Neither calculated nor measured, every value below is a machine-learned model's estimate of what the named method would find. Some random noise has been added.

With exchange and correlation described by estimated HSE06, the complex binding energy (sum of the two neutral formation energies minus that of the neutral pair) for a vacancy on the N sublattice and the In_B substitutional defect in adjacent positions in the bulk hexagonal BN lattice is 4.5 eV.
The estimated HSE06 result for the pair binding strength (energy by which the neutral pair lies below its separate neutral constituents) of the C_i defect paired with a single B interstitial at nearest-neighbour distance in fluorite CeO2 is 3.26 eV.
Evaluating the neutral complex binding energy for the Sn vacancy and one Cu atom in place of a host Sn atom on neighbouring sites in rutile SnO2 with estimated HSE06 gives 0.1 eV.
The estimated HSE06 defect-defect binding energy for the first-neighbour pair formed by an empty Ga lattice site and Na on the Ga sublattice in zinc-blende GaSb (remark: all defects neutral) is 0.86 eV.
Estimated HSE06 | the first-neighbour pair formed by a single Pd interstitial and an interstitial Ru atom in zinc-blende ZnTe | pair binding strength (energy by which the neutral pair lies below its separate neutral constituents) | 0.9 eV
The value we adopt for the estimated HSE06 association energy (energy released on pairing, with all species neutral) of interstitial B next to the As-on-O substitution in rutile GeO2 is 2.15 eV.
If you need the pairing energy (isolated neutral defects minus neutral pair, positive if bound) for a complex of an adsorbed Nb atom and the H adatom at nearest-neighbour separation in monolayer WS2, estimated HSE06 gives 2.42 eV.
According to estimated HSE06, the pair binding energy (neutral charge states, negative if unbound) for a defect pair in rutile TiO2 with one As atom in place of a host O atom next to As at a site normally held by Ti equals 1.5 eV.
For a complex of one As atom in place of a host S atom and the Sb_S substitutional defect at nearest-neighbour separation in zinc-blende ZnS, estimated HSE06 gives the association energy (energy released on pairing, with all species neutral) as 1.2 eV.
